Ca3La3Ge5As8Se8 (C2/m), selenium vacancy migration, path: the easiest
functional: ML-r²SCAN+rVV10 on a learned potential's paths
activation barrier for hopping: 1.30 eV

Pd2CrSe4 (C2/m), interstitial selenium diffusion, path: the easiest
functional: ML-r²SCAN on a learned potential's paths
activation barrier for hopping: 0.32 eV

Ca4SeF6 (P6_3mc), interstitial calcium diffusion, ion charge: 2, path: the easiest
functional: ML-r²SCAN+rVV10 on a learned potential's paths
activation barrier for hopping: 1.10 eV

Pr(HF)(GeF4)2F (P2_1/m), interstitial hydrogen diffusion, ion charge: 1, path: the easiest
functional: ML-r²SCAN on a learned potential's paths
activation barrier for hopping: 0.48 eV

CaMg4Se5 (Immm), calcium vacancy migration, ion charge: 2, path: the easiest
functional: ML-r²SCAN+rVV10 on a learned potential's paths
activation barrier for hopping: 1.32 eV

TlAlGeO4 (P31c), germanium vacancy migration, ion charge: 1, path: the easiest
functional: ML-r²SCAN on a learned potential's paths
activation barrier for hopping: 1.89 eV

dimagnesium titanate (P1), interstitial oxygen diffusion, path: the easiest
functional: ML-r²SCAN on a learned potential's paths
activation barrier for hopping: 0.59 eV

calcium sulphide (Fm-3m), sulfur vacancy migration, ion charge: -2, path: the easiest
functional: ML-r²SCAN+rVV10 on a learned potential's paths
activation barrier for hopping: 2.05 eV

AcLuAu3O7 (Cm), interstitial gold diffusion, ion charge: 3, path: the easiest
functional: ML-HSE06 on a learned potential's paths
activation barrier for hopping: 0.65 eV

Hf2ZrN2 (R3m), nitrogen vacancy migration, path: the easiest
functional: ML-r²SCAN on a learned potential's paths
activation barrier for hopping: 3.33 eV

Ca3AgGa3Ge2 (P-62m), gallium vacancy migration, path: the easiest
functional: ML-r²SCAN on a learned potential's paths
activation barrier for hopping: 0.81 eV

chalcopyrite MgSiSb2, magnesium vacancy migration, ion charge: 2, path: the easiest
functional: ML-r²SCAN on a learned potential's paths
activation barrier for hopping: 0.63 eV

diholmium tritelluride (Fddd), interstitial holmium diffusion, ion charge: 3, path: the easiest
functional: ML-HSE06 on a learned potential's paths
activation barrier for hopping: 1.95 eV

fcc cobalt metal, cobalt vacancy migration, path: the easiest
functional: ML-r²SCAN on a learned potential's paths
activation barrier for hopping: 1.10 eV

BaSrGeIrRh (P1), barium vacancy migration, path: the easiest
functional: ML-r²SCAN on a learned potential's paths
activation barrier for hopping: 0.87 eV

La3ONTe2 (Pnma), O migration by the vacancy mechanism, charge: -2, path: the easiest
functional: ML-r²SCAN on a learned potential's paths
activation barrier for hopping: 1.25 eV

Sr3Si (R-3), Sr migration by the vacancy mechanism, path: the easiest
functional: ML-r²SCAN on a learned potential's paths
activation barrier for hopping: 0.40 eV

LaAlMo3O12 (R-3c), aluminum vacancy migration, ion charge: 2, path: the easiest
functional: ML-r²SCAN on a learned potential's paths
activation barrier for hopping: 2.23 eV

Ca16Si17La34 (F-43m), calcium vacancy migration, path: the easiest
functional: ML-r²SCAN on a learned potential's paths
activation barrier for hopping: 0.91 eV

CsHgF3 (Pm-3m), cesium vacancy migration, ion charge: 1, path: the easiest
functional: ML-r²SCAN on a learned potential's paths
activation barrier for hopping: 1.27 eV

MgCdTe2 (Pmc2_1), magnesium vacancy migration, ion charge: 2, path: the easiest
functional: ML-r²SCAN+rVV10 on a learned potential's paths
activation barrier for hopping: 0.79 eV

FeAu (Cmcm), interstitial gold diffusion, path: the easiest
functional: ML-r²SCAN on a learned potential's paths
activation barrier for hopping: 0.17 eV

GeSiSe4 (Pc), silicon vacancy migration, ion charge: 2, path: the easiest
functional: ML-HSE06 on a learned potential's paths
activation barrier for hopping: 1.18 eV

CsLaPdO3 (C2/m), Cs migration by the vacancy mechanism, charge: 2, path: the easiest
functional: ML-HSE06 on a learned potential's paths
activation barrier for hopping: 0.72 eV